Machine-learning estimates, not calculations

## wurtzite GaN, Cu_i-Ga_i pair
ML-estimated HSE06 results
remark: shallow levels aren't counted
transition level above valence band (+4/+2): 1.19 eV

## TiO2 [P42/mnm], interstitial Mo diffusion, rutile, charge +6
estimated r2SCAN results
migration barrier: 1.24 eV

## 3C-SiC, In_C-Pd_C pair
ML-predicted HSE06 results
remark: shallow levels aren't counted
transition level above valence band (+1/0): 1.16 eV

## diamond cubic Si [Fd-3m], first-neighbour pair formed by Pt occupying one Si site and Fe at an interstitial site
estimated HSE06 results
binding energy of the pair in charge state +1: 0.71 eV

## zinc-blende GaP, B_Ga-Zr_Ga complex
surrogate HSE06 results
binding energy (positive if they attract) (between neutral defects): 0.17 eV

## periclase (MgO), niobium at a magnesium site paired with substitutional tellurium on the oxygen sublattice
ML-estimated HSE06 results
energy gain upon Nb_Mg(+1) + Te_O(0) → Nb_Mg–Te_O(+1): 0.59 eV

## polar orthorhombic HfO2, lithium atom occupying a hafnium site next to a missing oxygen atom
estimated HSE06 results
E_B (neutral): 6.63 eV

## bixbyite In2O3, As substituting for In in the first coordination shell of Nb at a site normally held by In
ML-HSE06 results
remark: shallow levels aren't counted
+4/+2 level below the conduction band minimum: 0.99 eV

## bulk 2H-WSe2, +1 state of the interstitial Bi atom
estimated r2SCAN results
migration enthalpy: 1.5 eV

## α-quartz SiO2, Zn occupying one Si site directly beside the Zn_Si substitutional defect
surrogate HSE06 results
remark: shallow levels aren't counted
E_C − ε(-2/-3): 3.68 eV

## InGaZnO4 [P2/m], substitutional hafnium on the zinc sublattice beside arsenic on the zinc site, an ordered alloy
ML-HSE06 results
remark: shallow levels aren't counted
location of ε(+3/+2) above the valence band edge: 2.78 eV

## ZnS, Ge atom at an interstitial site [+4], zinc-blende
surrogate HSE06 results
diffusion barrier: 1.9 eV